amorphous Hf0.58Al0.42O1.32N0.31 | ML-r²SCAN+rVV10 (remark: a learned potential made the glass) | volumetric mass density 7.49 g/cm³
La2RuInC [No. 123] | ML-r2SCAN meta-GGA | bulk modulus K 89 GPa
amorphous As70Ta30 oxynitride with 11% N | ML-r2SCAN meta-GGA (remark: a learned potential made the glass) | predicted bandgap energy with band tails included 2.80 eV
CaMg2P2 [No. 164] | ML-HSE06 hybrid DFT | optical permittivity ε_opt 6.96
amorphous (SiO2)0.6(SrO)0.3(GeO2)0.1 | ML-r2SCAN meta-GGA (remark: a learned potential made the glass) | static dielectric constant ε0 7.26
HfTiLaNiSi2 [P31m], (10-12) surface | ML-r²SCAN+rVV10 | surface energy σ 1.82 J m-2
CoTi [No. 221], (110) surface plane | an ML model of the study of adsorption in HSE06+D4 (starting from r²SCAN's structures) | hydrogen adsorption energy E_ads at the HSE06-D4 level -1.11 eV
PdBi2/SnO monolayer junction | ML-r²SCAN+rVV10 with HSE06 band edges (remark: this method failed a lab check) | Schottky barrier Φn 1.54 eV